At the ML-RPBE level, the (100) surface of Pu3Al (P4mm) shows a H adsorption energy (RPBE) of -0.57 eV.
According to ML-HSEsol, Ga31AsSe32S16 (Cm) has a predicted energy gap of 2.35 eV.
At the ML-HSE06 hybrid DFT level, orthorhombic Ba2MnS3Cl2 (Pnma) shows a predicted energy gap of 0.91 eV.
At the ML-r2SCAN meta-GGA level, orthorhombic Na2Ti2Si2O9 (Pbcn) shows an optical dielectric constant of 3.47.